compound; symmetry; case; theory; heat of solution from its element [eV]
Zn; Im-3m; dilute Nb solute; ML-r2SCAN; 0.32
gamma-Ni; -; dilute solid solution of magnesium; ML-r2SCAN; -0.01
Pt; Fm-3m; dilute Si solute; ML-r2SCAN; -1.40
Ti; P63/mmc, No. 194; dilute solid solution of vanadium; ML-r2SCAN; 0.46